Calculated results with some random noise added

Calculations on Zn on Ga's site next to interstitial Li in beta-Ga2O3 [C2/m] with approximate HSE06 yield a E_B (neutral) of 4.33 eV.

Calculations on Sc on Ga's site next to Zn on Ga's site in wurtzite GaN with approximate HSE06 yield a 0/-1 level, VBM-referenced of 0.74 eV.

Calculations on the 1NN complex of the S-on-Si substitution with Te occupying one Si site in silicon with approximate HSE06 yield a thermodynamic +1/0 level above the valence band of 0.82 eV.

Calculations on diffusing Si interstitials in charge state +4 in garnet Y3Al5O12 with approximate r2SCAN yield an activation energy for migration (in all three dimensions) of 1.97 eV.

With approximate HSE06, we obtain for a vacant Zn site next to a vacancy on the Zn site in zinc-blende ZnS (remark: v_Zn–v_Zn(0) can rearrange into a lower defect; v_Zn–v_Zn can rearrange into a lower defect) a location of ε(0/-2) above the valence band edge of 0.93 eV.

With approximate r2SCAN, we obtain for interstitial S diffusion in ZnTe [F-43m] (zinc-blende, charge -2) a migration barrier (in all three dimensions) of 1.38 eV.

With approximate HSE06, we obtain for a vacancy on the O site beside Ga substituting for Zr in monoclinic ZrO2 [P21/c] a neutral-state association energy of 3.89 eV.

Calculations on Ca on Hf's site next to Nb on Hf's site in baddeleyite-type HfO2 with approximate HSE06 yield a binding energy (positive if they attract) (Ca_Hf(-2) + Nb_Hf(-1) → Ca_Hf–Nb_Hf(-3)) of -0.36 eV.

With approximate HSE06, we obtain for the nearest-neighbour configuration of the B_C substitutional defect and O at an interstitial site in 4H-SiC a binding energy of the complex formed via B_C(0) + O_i(+1) → B_C–O_i(+1) of 3.23 eV.

Calculations on an O_i interstitial in bixbyite In2O3 [Ia-3] with approximate HSE06 yield a 0/-2 level relative to the VBM of 2.9 eV.

With approximate HSE06, we obtain for a complex of Mo in place of one W atom and the W vacancy in 2H-WSe2 [P63/mmc] (remark: at or just beyond a band edge in HSE06) a (+1/0) level measured from the valence band maximum of -0.23 eV.

Calculations on P in place of one Si atom next to the Si vacancy in HfSiO4 [I41/amd] with approximate HSE06 (remark: P_Si–v_Si(-3) may not be converged; P_Si–v_Si can rearrange into a lower defect) yield a 0/-3 thermodynamic level (from VBM) of 2.64 eV.

Calculations on the C interstitial [+4] in GeO2 (rutile) with approximate r2SCAN yield a migration barrier (along [0 0 1]) of 1.23 eV.

With approximate HSE06, we obtain for a magnesium atom occupying a zinc site beside a gallium atom occupying a zinc site in InGaZnO4 [P2/m] (an ordered alloy) a binding energy for E_F pinned at the valence band's top of -0.35 eV.

With approximate HSE06, we obtain for the Cl_O-V_O pair in charge state +1 in Y2O3 (bixbyite) (remark: At the highest saddle the closed shell isn't the lowest electronic state; If the spin changes on the way, to 2 unpaired electrons, the barrier in r2SCAN could be as low as 2.29 eV) an activation energy for migration (in all three dimensions) of 2.74 eV.

Calculations on the Zr_La-V_O complex in hexagonal La2O3 with approximate HSE06 yield a location of ε(-2/-3) above the valence band edge of 4.76 eV.

Calculations on an O_i interstitial in alpha-Al2O3 with approximate HSE06 yield an energy of the +1/0 transition below the conduction band bottom of 6.61 eV.

Calculations on N at a site normally held by O paired with Ga substituting for Hf at nearest-neighbour distance in HfZrO4 [Pc] (an ordered alloy) with approximate HSE06 yield a binding energy, neutral complex from neutral partners of 1.52 eV.

Calculations on the B_N substitutional defect as a nearest neighbour of a vacant N site in hexagonal BN with approximate HSE06 (remark: B_N–v_N(-1) has rearranged away from the named sites) yield a 0/-1 level, VBM-referenced of 3.67 eV.

Calculations on the +1 state of Br atom at an interstitial site in ZrSiO4 [I41/amd] (zircon-type) with approximate r2SCAN yield a migration energy (along [0 0 1]) of 0.24 eV.

Calculations on C at a site normally held by O directly beside a single B atom replacing Si in alpha-quartz SiO2 [P3221] with approximate HSE06 (remark: B_Si–C_O(-3) has rearranged away from the named sites; B_Si–C_O(-3) may not be converged) yield an energy lowering upon pairing, B_Si(-1) + C_O(-2) → B_Si–C_O(-3) of -1.72 eV.

With approximate HSE06, we obtain for the P_In-Si_In pair in zinc-blende InP [F-43m] a thermodynamic +3/+2 level above the valence band of 0.7 eV.

Calculations on a vacancy of Si next to interstitial H in β-Si3N4 with approximate HSE06 (remark: the host may rearrange around v_Si–H_i(0); v_Si can rearrange into a lower defect) yield a binding energy of the pair in charge state 0 of 2.65 eV.

Calculations on Mg substituting for Zn as a nearest neighbour of the Li-on-Zn substitution in wurtzite ZnO with approximate HSE06 yield a position of the 0/-1 level above the VBM of -0.08 eV.

Calculations on the nearest-neighbour pair of a single F interstitial and substitutional O on the F site in α-CaF2 with approximate HSE06 (remark: O_F–F_i(-2) is lower with its parts further apart) yield a charge-conserving binding energy for O_F(-1) + F_i(-1) → O_F–F_i(-2) of -0.32 eV.

Calculations on the vanadium–vacancy pair moving on the titanium sublattice in titanium nitride (TiN) [Fm-3m, no. 225] (rock-salt) with approximate r2SCAN yield an E_mig for 3D diffusion of 3.4 eV.

With approximate HSE06, we obtain for migration of interstitial arsenic in LaAlO3 [R-3c] (rhombohedral, charge -1) (remark: r2SCAN's barrier changed by -0.35 eV from the smaller supercell to the larger, so it may not be converged in the cell's size) a long-range migration barrier (in all three dimensions) of 1.16 eV.

With approximate HSE06, we obtain for interstitially diffusing Fe in the 0 charge state in MgO [Fm-3m] (rock-salt, unpaired electrons: 2) a migration barrier (in all three dimensions) of 0.01 eV.

With approximate HSE06, we obtain for interstitial nitrogen beside sulfur substituting for nitrogen in wurtzite AlN [P63mc] (remark: the host may rearrange around S_N–N_i(+2)) a binding energy for S_N(+1) + N_i(+1) → S_N–N_i(+2) of -1.19 eV.

With approximate HSE06, we obtain for the Al_Ti-V_Sr pair in tetragonal SrTiO3 (remark: sensitive to the host's soft mode; the perfect host can distort, which the reference lacks; the host may rearrange around Al_Ti–v_Sr(0); the host may rearrange around v_Sr(0)) a E_B (neutral) of 0.54 eV.